Neural-network predictions for possibly hypothetical materials (not simulated directly).

ML-r2SCAN+rVV10 run on interface between Ta(110) and Y2Si2O7(110) (thortveitite type) (remark: this method failed a lab check) finished: separation work = 1.49 J/m²
ML-r2SCAN+rVV10 run on amorphous Ge26Si30Se44 (remark: a learned potential made the glass) finished: material density = 3.91 g/cm3
ML-r2SCAN meta-GGA run on (Gd,Rb)O_x-inserted amorphous SiO2/HfO2 (inserted cations: 75% Gd, 25% Rb) (remark: a learned potential made the glass; this method failed a lab check; the HfO2 is largely crystalline) finished: shift in threshold voltage = -0.857 V
ML-r2SCAN meta-GGA run on Sc3Si5 [P-62m, no. 189] finished: room-temperature resistivity = 42.5 μΩ·cm
ML-r2SCAN meta-GGA run on Ti [P63/mmc, no. 194], copper dissolved at low concentration finished: enthalpy of dissolution of the solute from its elemental form = 0.38 eV
ML-HSE06 hybrid DFT run on Bi2Sb2Ir2Se2S3 [P21, no. 4] finished: high-frequency dielectric constant = 14.1
ML-HSE06 + spin-orbit coupling run on GaSb/MgS1−xSex (x = 0.6875) grown on InP(001) (remark: this method failed a lab check) finished: CBO (second layer − the first layer) = 0.12 eV
ML-r2SCAN+U run on Mo4Sr3BaF24(210) surface [Pna21, no. 33] finished: ionization potential (IP) = 6.37 eV